Estimates for ideal, clean interfaces

When Hf5Te4 (110) deposited on BiFeO3 (11-20) is calculated with surrogate r2SCAN+rVV10 (remark: this method failed a lab check: work of separation), the ideal work of separation (W_sep) is 1.7 J/m2.